# Surrogate-model predictions

## NiAg3Sb8 (space group P2/m)
ML-r²SCAN results
imaginary part of the interband dielectric function at 1.5 eV: 36.8

## Cu2Mg12Ag5 (space group R-3m)
ML-r²SCAN results
imaginary part of the interband dielectric function at 1.5 eV: 28.7

## ZrTeRh (space group Pnma)
ML-r²SCAN results
imaginary part of the interband dielectric function at 1.5 eV: 18.4

## NbPd2Fe (space group I4/mmm)
ML-r²SCAN results
imaginary part of the interband dielectric function at 1.5 eV: 33.9

## Hf3TiAlAg2Rh2 (space group P4/mmm)
ML-r²SCAN results
imaginary part of the interband dielectric function at 1.5 eV: 26.4

## RhSiB (space group C2/m)
ML-r²SCAN results
imaginary part of the interband dielectric function at 1.5 eV: 14.7

## La6CSn2 (space group C2/m)
ML-r²SCAN results
imaginary part of the interband dielectric function at 1.5 eV: 20.3

## Zr4ZnN5 (space group I4)
ML-r²SCAN results
imaginary part of the interband dielectric function at 1.5 eV: 9.1

## SrMgInGa2 (space group I-4m2)
ML-r²SCAN results
imaginary part of the interband dielectric function at 1.5 eV: 25.2

## ScZrAs2 (space group R-3m)
ML-r²SCAN results
imaginary part of the interband dielectric function at 1.5 eV: 7.8

## Zr4AlRh3 (space group I4/mmm)
ML-r²SCAN results
imaginary part of the interband dielectric function at 1.5 eV: 23.9

## YMg2Pd (space group Cmcm)
ML-r²SCAN results
imaginary part of the interband dielectric function at 1.5 eV: 21.3